Surrogate-model predictions

Task: estimate the ML-predicted r2SCAN+rVV10 result for NaAlF4(010) (Cmcm)/BaMoO4(101) (I4_1/a).
Answer: work of separation 0.55 J/m²

Task: estimate the ML-predicted r2SCAN+rVV10 result for NbO(100) (Pm-3m)/C(0001) (P6_3/mmc).
Answer: work of separation 0.71 J/m²

Q: What does ML-predicted r2SCAN+rVV10 give for Ta2GaC(0001) (P6_3/mmc)/CsPbF3(110) (Pm-3m) (remark: this method failed a lab check: work of separation)?
A: The work of separation is 1.44 J/m².

Q: What does ML-predicted r2SCAN+rVV10 give for P4/mmm CuAu(101) on I4/mmm HfH2(101)?
A: The work of separation is 2.48 J/m².

Q: What does ML-predicted r2SCAN+rVV10 give for C(0001) (P6_3/mmc)/ScB2(0001) (P6/mmm)?
A: The work of separation is 1.32 J/m².

Task: estimate the ML-predicted r2SCAN+rVV10 result for P63/mmc Ti2GaN(0001) on Pbcn V2C(010).
Answer: work of separation 4.97 J/m²

Q: What does ML-predicted r2SCAN+rVV10 give for Pt2Te3(0001) (R-3m)/Nb5Se4(110) (I4/m)?
A: The work of separation is 0.55 J/m².

Task: estimate the ML-predicted r2SCAN+rVV10 result for Fe3Si(100) (Fm-3m)/MoB(001) (I4_1/amd).
Answer: work of separation 5.14 J/m²